ML estimates for materials that may not exist (not first-principles results):

formula	space group	functional	result
Ti3Te	P42/n	ML-r2SCAN, quasi-harmonic to first order	r²SCAN orientation-averaged coefficient of linear thermal expansion at 300 K 11.0 ppm/K
xenotime-type GdAsO4	-	ML-r2SCAN, quasi-harmonic to first order	r²SCAN orientation-averaged coefficient of linear thermal expansion at 300 K 3.6 ppm/K
rhombohedral K4CdSbP	#160	ML-r2SCAN+rVV10	α_V/3 at 300 K 25.7 ppm/K
LiO3	Pm-3m	ML-r2SCAN meta-GGA	α_V/3 at 300 K 35.6 ppm/K
tetragonal HfZrO4	#115	ML-r2SCAN meta-GGA	α_V/3 at 300 K 11.7 ppm/K
hexagonal La2Co2Si	#191	ML-r2SCAN, quasi-harmonic to first order	r²SCAN orientation-averaged coefficient of linear thermal expansion at 300 K 11.3 ppm/K
rhombohedral V3Cr3Ga2	#155	ML-r2SCAN, quasi-harmonic to first order	r²SCAN orientation-averaged coefficient of linear thermal expansion at 300 K 11.8 ppm/K
monoclinic Sr3Si2O7	#14	ML-r2SCAN, quasi-harmonic to first order	r²SCAN orientation-averaged coefficient of linear thermal expansion at 300 K 10.2 ppm/K
orthorhombic SrRh2S	#62	ML-r2SCAN, quasi-harmonic to first order	r²SCAN orientation-averaged coefficient of linear thermal expansion at 300 K 12.9 ppm/K
RhSn2	I4/mcm	ML-r2SCAN meta-GGA	α_V/3 at 300 K 14.7 ppm/K
monoclinic BiInTa2O8	#13	ML-r2SCAN, quasi-harmonic to first order	r²SCAN orientation-averaged coefficient of linear thermal expansion at 300 K 4.5 ppm/K
cubic FeLa	#221	ML-r2SCAN meta-GGA	α_V/3 at 300 K 15.0 ppm/K
orthorhombic Np2InTe	#63	ML-r2SCAN+rVV10, quasi-harmonic to first order	r²SCAN orientation-averaged coefficient of linear thermal expansion at 300 K 12.6 ppm/K
LaZn2P2	I4/mmm	ML-r2SCAN, quasi-harmonic to first order	r²SCAN orientation-averaged coefficient of linear thermal expansion at 300 K 16.3 ppm/K
orthorhombic Ba3CrN4	#29	ML-r2SCAN, quasi-harmonic to first order	r²SCAN orientation-averaged coefficient of linear thermal expansion at 300 K 11.7 ppm/K
hexagonal MoAs	#194	ML-r2SCAN meta-GGA	α_V/3 at 300 K 7.8 ppm/K
monoclinic GaTi2SiN5	#15	ML-r2SCAN meta-GGA	α_V/3 at 300 K 6.3 ppm/K
orthorhombic CoNi	#51	ML-r2SCAN meta-GGA	α_V/3 at 300 K 11.8 ppm/K
hexagonal Ti3OsB8	#191	ML-r2SCAN, quasi-harmonic to first order	r²SCAN orientation-averaged coefficient of linear thermal expansion at 300 K 6.0 ppm/K
orthorhombic LaZr5SbAs	#38	ML-r2SCAN+rVV10	α_V/3 at 300 K 8.4 ppm/K
tetragonal LaYMgO4	#91	ML-r2SCAN, quasi-harmonic to first order	r²SCAN orientation-averaged coefficient of linear thermal expansion at 300 K 7.8 ppm/K
orthorhombic TiNiSb2	#62	ML-r2SCAN, quasi-harmonic to first order	r²SCAN orientation-averaged coefficient of linear thermal expansion at 300 K 13.2 ppm/K
tetragonal YPt4Ge2	#136	ML-r2SCAN, quasi-harmonic to first order	r²SCAN orientation-averaged coefficient of linear thermal expansion at 300 K 10.6 ppm/K
Ca2Al2Sn4Pd5	Cmmm	ML-r2SCAN meta-GGA	α_V/3 at 300 K 14.2 ppm/K